Estimated by a model fitted to DFT

cubic LuPd (110) deposited on cubic TiN (100) was studied in ML-predicted r²SCAN+rVV10, where its interface separation energy equals 1.81 J m⁻².

Fm-3m Ir(111) on I4/mmm CaO2(001) was studied in ML-predicted r²SCAN+rVV10 (remark: this method failed a lab check: work of separation), where its interface separation energy equals 2.56 J m⁻².

Within ML-predicted r²SCAN+rVV10, fcc Rh (111) deposited on cubic HfW<sub>2</sub> (111) is found to have an interface separation energy of 6.15 J m⁻².

Within ML-predicted r²SCAN+rVV10, P63/mmc Ti2AlC(0001) on P-3m1 Ag2F(01-11) is found to have an interface separation energy of 4.13 J m⁻².

rhombohedral RbNdSe<sub>2</sub> (0001) deposited on monoclinic Ba<sub>2</sub>Bi<sub>2</sub>O<sub>5</sub> (10-1) was studied in ML-predicted r²SCAN+rVV10, where its interface separation energy equals 0.66 J m⁻².

orthorhombic Ag<sub>2</sub>BaSnS<sub>4</sub> (010) deposited on trigonal Ge<sub>2</sub>As<sub>2</sub>Te<sub>5</sub> (0001) was studied in ML-predicted r²SCAN+rVV10, where its interface separation energy equals 0.29 J m⁻².

Fm-3m PaN(111) on Pnnm In4Te3(010) was studied in ML-predicted r²SCAN+rVV10 (remark: this method failed a lab check: work of separation), where its interface separation energy equals 1.13 J m⁻².

Within ML-predicted r²SCAN+rVV10, Fm-3m Cu(100) on I4/mmm TiGa3(001) is found to have an interface separation energy of 3.02 J m⁻².